# Output of a DFT surrogate for possibly hypothetical materials (not calculations)

With ML-r2SCAN, we obtain for monoclinic AmBe₃Si₄Pb₂O₁₄ [C2/c] (remark: without LO-TO splitting) a top optical phonon of 1114 cm-1.
Calculations on monoclinic Sr₆Mn₅O₁₆ [Pc] with ML-r2SCAN+U (remark: without LO-TO splitting) yield a top optical phonon of 778 cm-1.